These calculated values have been blurred a little, so none is exact

approximate HSE06 predicts that K interstitial [+1] in WS2 (P63/mmc) (bulk 2H) (remark: r2SCAN's barrier changed by -0.36 eV from the smaller supercell to the larger, so it may not be converged in the cell's size) has a migration barrier (within the (0 0 1) plane) of 0.93 eV.
approximate r2SCAN gives Pt on the Zr site paired with a Zr vacancy in ZrN (rock-salt) a rate-limiting migration barrier (in all three dimensions) of 3.12 eV.
approximate HSE06 predicts that the Zn vacancy directly beside the Ga_Zn substitutional defect in wurtzite ZnO (P63mc) has a thermodynamic charge transition level (0/-1) from the valence band of 0.62 eV.
approximate HSE06 gives Ta replacing a Hf atom paired with an extra, interstitial O atom in HfZrO4 (Pc) (an ordered alloy) (remark: the host may rearrange around Ta_Hf–O_i(-4); some electrons of Ta_Hf–O_i(-4) may be the host's own) a charge-conserving binding energy for Ta_Hf(-2) + O_i(-2) → Ta_Hf–O_i(-4) of 0.15 eV.
approximate HSE06 predicts that zirconium at an aluminum site in corundum (Al2O3) has a position of the +1/0 level above the VBM of 5.91 eV.
approximate HSE06 predicts that Cl migration by the interstitial mechanism in Y2O3 (Ia-3) (bixbyite, charge +1) has an energy barrier for diffusion (excluding formation) (in all three dimensions) of 1.16 eV.
approximate HSE06 predicts that Ga on As's site next to Mg on Ga's site in zinc-blende GaAs (F-43m) has an energy of the +3/0 transition below the conduction band bottom of 1.33 eV.
approximate HSE06 predicts that a H atom at an interstitial site beside a La vacancy in rhombohedral perovskite LaAlO3 (remark: the host may rearrange around v_La–H_i(+2); a lower state of v_La–H_i(+2) may be missing; the host may rearrange around v_La–H_i(+1)) has a +2/+1 level relative to the VBM of 0.56 eV.
approximate HSE06 gives interstitial H next to interstitial O in alpha-quartz SiO2 a binding energy with the Fermi level at the conduction band's bottom of -1.33 eV.
approximate r2SCAN predicts that Fe(i) [+2] in crystalline InGaZnO4, with Ga and Zn ordered in rows (unpaired electrons: 4) has a diffusion barrier (along [0 1 0]) of 1.1 eV.
approximate HSE06 gives the Y-on-Hf substitution directly beside Ti at a site normally held by Hf in monoclinic HfO2 a thermodynamic charge transition level (-1/-2) from the valence band of 4.33 eV.
approximate HSE06 predicts that a vacant Sn site immediately neighbouring K on the Sn sublattice in litharge-type SnO (remark: the host may rearrange around K_Sn–v_Sn(-1); at or just beyond a band edge in HSE06) has a -1/-3 thermodynamic level (from VBM) of 0.15 eV.
approximate HSE06 gives substitutional Zr on the Ti sublattice diffusing with a Ti vacancy carrying total charge -4 in TiO2 (rutile) a migration barrier (along [0 0 1]) of 1.79 eV.
approximate HSE06 predicts that a single Mn atom replacing Ga immediately neighbouring a single Li interstitial in wurtzite GaN (P63mc) has a CBM-referenced depth of ε(+1/0) of 2.65 eV.
approximate r2SCAN gives the Se_Ge-V_Ge pair in charge state -2 in Ge (Fd-3m) (diamond-cubic) a migration barrier (in all three dimensions) of 1.09 eV.
approximate HSE06 predicts that F on O's site next to a vacancy of Ge in alpha-quartz GeO2 (P3121) (remark: F_O–v_Ge(+1) can rearrange into a lower defect; F_O–v_Ge can rearrange into a lower defect) has a thermodynamic charge transition level (+1/0) from the valence band of 2.66 eV.
approximate HSE06 predicts that a nearest-neighbor pair of a H interstitial and C replacing a B atom in c-BN has a binding energy at E_F = the valence band's top of -0.89 eV.
approximate r2SCAN predicts that He in interstitial configuration carrying total charge 0 in CdTe (F-43m) (zinc-blende) has a migration barrier (in all three dimensions) of 0.37 eV.
approximate HSE06 gives interstitial Ru, q = 0 in bulk 2H-WSe2 (unpaired electrons: 2) an activation energy for migration (within the (0 0 1) plane) of 0.82 eV.
approximate HSE06 predicts that Sn at a site normally held by In paired with the C_O substitutional defect at nearest-neighbour distance in bixbyite In2O3 has a fixed-charge binding energy for C_O(+2) + Sn_In(+1) + 3 e⁻ → C_O–Sn_In(0) of 0.59 eV.
approximate HSE06 predicts that the 1NN complex of S substituting for As with an interstitial H atom in CuAu-I ordered InGaAs2 (an ordered alloy) has a neutral complex dissociation energy of 0.69 eV.
approximate HSE06 gives the Cu interstitial in the +2 charge state in Ga2O3 (C2/m) (β-phase, unpaired electrons: 1) a migration barrier (along [0 1 0]) of 0.66 eV.
approximate HSE06 gives the complex formed by a vanadium-for-Si substitution and a missing Si atom in 4H-SiC (remark: vanadium_Si–v_Si can rearrange into a lower defect) an ε(1−/2−) − Ev of 1.44 eV.
approximate HSE06 gives the 1NN complex of one Nb atom in place of a host Sn atom with an empty Sn lattice site in rutile SnO2 (remark: Nb_Sn–v_Sn can rearrange into a lower defect) a (-2/-3) level measured from the valence band maximum of 2.15 eV.